Learned estimates of DFT results for materials that may not exist.

Compound; Functional; Remark; Conduction band discontinuity ΔEc (positive if higher in the second layer) [eV]
SiGe (9.375% Ge)/Si0.78125Ge0.1875Sn0.03125 heterojunction, strained to GaAs (001); ML-HSE06 + SOC; this method failed a lab check; 0.2
Al0.125Ga0.875As0.9375P0.0625/AlGaAs (50% Al) heterojunction, strained to GaAs0.125P0.875 (001); ML-HSE06 + SOC; this method failed a lab check; -0.2
Ge/InAlP (12.5% In) heterojunction, strained to GaAs (001); ML-HSE06 + SOC; this method failed a lab check; -0.3
Si/GeSn (3.125% Sn) heterojunction, strained to Si0.25Ge0.75 (001); ML-HSE06 + SOC; this method failed a lab check; 0.7
InAs/In0.875Al0.125As0.5625P0.4375 on GaSb(001); ML-HSE06 + SOC; this method failed a lab check; 0.4
ZnCdSe (25% Zn)/Cd0.75Mg0.25S0.6875Se0.3125 heterojunction, strained to InP (001); ML-HSE06 + SOC; this method failed a lab check; 0.2
In0.125Al0.3125Ga0.5625N/InAlN (25% In) heterojunction, strained to ZnO (10−10); ML-HSE06 + SOC; this method failed a lab check; 0.1
In0.9375Ga0.0625As0.6875P0.3125/In0.5Al0.5As0.9375Sb0.0625 heterojunction, strained to GaSb (001); ML-HSE06 + SOC; this method failed a lab check; 0.5
In0.875Al0.125As0.125P0.875/HgMgSe (25% Hg) heterojunction, strained to InP (001); ML-HSE06 + SOC; this method failed a lab check; 0.0
In0.4375Ga0.5625As0.9375Sb0.0625/In0.25Al0.75As on InP(001); ML-HSE06 + SOC; this method failed a lab check; 0.8
In0.4375Ga0.5625P0.3125Sb0.6875/AlGaAs (25% Al) heterojunction, strained to GaAs (110); ML-HSE06 + SOC; this method failed a lab check; 0.4
GeSn (6.25% Sn)/Si heterojunction, strained to Si0.25Ge0.75 (001); ML-HSE06 + SOC; this method failed a lab check; -0.7